formula, space group, method, remark, result
YbOCl, P4/nmm, ML-r2SCAN+rVV10, without LO-TO splitting, highest zone-center phonon frequency 528 cm-1
TaMoN, No. 129, ML-r²SCAN, -, bulk modulus 323 GPa